Machine-learning estimates, not calculations

1. Fm-3m PbTe(110) on P63mc BeO(0001)B: ML-r²SCAN+rVV10 work of separation per unit area 0.59 J/m^2